Ra₂CuPbO₂F₄ (space group P2₁/c) / ML-r2SCAN (remark: without LO-TO splitting) / highest zone-center phonon: 573 cm-1